Machine-learning estimates, not calculations

With estimated DFT (r2SCAN), we obtain for Sn migration by the interstitial mechanism in CaF2 (Fm-3m) (fluorite-type, charge +4) a migration barrier of 2.49 eV. Calculations on a Pt–Pd defect pair (Pt$_\text{Si}$–Pd$_\text{Si}$) in Si (elemental silicon) with ML-predicted hybrid DFT (HSE06) (remark: shallow levels aren't counted) yield a (2-/-) thermodynamic transition level above the valence band edge of 1.05 eV. With surrogate hybrid DFT (HSE06), we obtain for a Ni–vacancy defect pair (Ni$_\text{i}$–V$_\text{Al}$) in AlN (aluminium nitride) an E$_b$ (V$_\text{Al}^{0}$ + Ni$_\text{i}^{2+}$ ⇌ (V$_\text{Al}$–Ni$_\text{i}$)$^{2+}$, isolated defects minus complex) of 2.4 eV. Calculations on a Li–Li defect pair (Li$_\text{i}$–Li$_\text{i}$) in m-hafnium(IV) oxide with surrogate hybrid DFT (HSE06) yield an E$_b$ (Li$_\text{i}^{-}$ + Li$_\text{i}^{+}$ ⇌ (Li$_\text{i}$–Li$_\text{i}$)$^{0}$, isolated defects minus complex) of 0.75 eV. With ML-hybrid DFT (HSE06), we obtain for interstitial vanadium complexed with Sn replacing C in 3C-carborundum an E$_b$ (Fermi energy at mid-gap, isolated defects minus complex) of 0.66 eV. With ML-predicted hybrid DFT (HSE06), we obtain for a P–Ge defect pair (P$_\text{Ga}$–Ge$_\text{Ga}$) in GaP (gallium monophosphide) an E$_b$ (Ge$_\text{Ga}^{+}$ + P$_\text{Ga}^{2-}$ ⇌ (Ge$_\text{Ga}$–P$_\text{Ga}$)$^{-}$, isolated defects minus complex) of 0.77 eV. Calculations on a Cl–Cd defect pair (Cl$_\text{i}$–Cd$_\text{Al}$) in corundum (aluminum(III) oxide) with ML-estimated hybrid DFT (HSE06) (remark: shallow levels aren't counted) yield a (+/2+) thermodynamic transition level above the valence band edge of 0.27 eV. Calculations on Ba on Ce's site next to Na on Ce's site in ceria (CeO2) (Fm-3m) with ML-hybrid DFT (HSE06) yield an E$_b$ (neutral pair from neutral constituents, isolated defects minus complex) of 0.35 eV. With ML-estimated hybrid DFT (HSE06), we obtain for a Sn–Ga defect pair (Sn$_\text{Si}$–Ga$_\text{N}$) in sinoite (disilicon dinitride oxide) an E$_b$ (Ga$_\text{N}^{0}$ + Sn$_\text{Si}^{0}$ ⇌ (Ga$_\text{N}$–Sn$_\text{Si}$)$^{0}$, isolated defects minus complex) of 0.64 eV. Calculations on a W–Si defect pair (W$_\text{B}$–Si$_\text{B}$) in h-boron nitride (#194) with estimated hybrid DFT (HSE06) yield an E$_b$ (neutral pair from neutral constituents, isolated defects minus complex) of 1.49 eV. With ML-predicted hybrid DFT (HSE06), we obtain for a Ga–Fe defect pair (Ga$_\text{Hf}$–Fe$_\text{Hf}$) in HfZrO$_4$ (hafnium zirconate) (#7) (ordered alloy) (remark: shallow levels aren't counted) a (4-/3-) thermodynamic transition level above the valence band edge of 5.39 eV. Calculations on interstitial Cr diffusion in ZnSe (zinc monoselenide) (q=+2) with ML-predicted hybrid DFT (HSE06) yield a migration barrier of 0.69 eV. With ML-estimated DFT (r2SCAN), we obtain for interstitial As diffusion in ZrO$_2$ (zirconium(IV) oxide) (#14) (monoclinic, q=+1) a migration barrier of 2.69 eV. Calculations on a Na–C defect pair (Na$_\text{Sn}$–C$_\text{O}$) in tetragonal rutile tin(IV) oxide with ML-hybrid DFT (HSE06) yield an E$_b$ (Fermi energy at the conduction band edge, isolated defects minus complex) of 2.59 eV. With surrogate DFT (r2SCAN), we obtain for Y migration by the vacancy mechanism in Ni (Fm-3m) (fcc, on Ni's site, paired with a vacancy of Ni) a migration barrier of 1.55 eV. With ML-estimated hybrid DFT (HSE06), we obtain for a K–Li defect pair (K$_\text{i}$–Li$_\text{Si}$) in low quartz (silicon(IV) oxide) (remark: shallow levels aren't counted) a (0/+) thermodynamic transition level above the valence band edge of 1.19 eV.